Estimates for ideal, clean interfaces

With ML-estimated r2SCAN+rVV10, we obtain for ditungsten carbide (101) (Pbcn) on a DyNiSb(110) (F-43m) substrate (remark: this method failed a lab check: work of separation) an ideal work of separation (W_sep) of 3.12 J m⁻².